Estimates for ideal, clean interfaces

* hexagonal boron nitride (0001) deposited on bismuth selenide (0001): surrogate r²SCAN+rVV10 work of separation 0.28 J/m²
* thallium(10-11) deposited on osmium diantimonide (110): surrogate r²SCAN+rVV10 (remark: this method failed a lab check: work of separation) work of separation 1.04 J/m²
* LiTl(110) deposited on Nb3Si(110): surrogate r²SCAN+rVV10 work of separation 2.29 J/m²
* Pm-3m RuAl(110) on P63/mcm Zr5Al3C(10-11): surrogate r²SCAN+rVV10 work of separation 3.76 J/m²
* ZrPtGe(100) deposited on Mo3Ga(100): surrogate r²SCAN+rVV10 work of separation 4.11 J/m²
* P63/mmc InSe(0001) on Cmc21 Cs2S3(110): surrogate r²SCAN+rVV10 work of separation 0.21 J/m²
* film of aluminum(111) on titanium monosilicide (210) (FeB structure): surrogate r²SCAN+rVV10 (remark: this method has passed no lab check, and failed one on pairs that react) work of separation 2.11 J/m²
* I4/mcm TiSb2(110) on Pnma BaBr2(001): surrogate r²SCAN+rVV10 (remark: this method failed a lab check: work of separation) work of separation 0.51 J/m²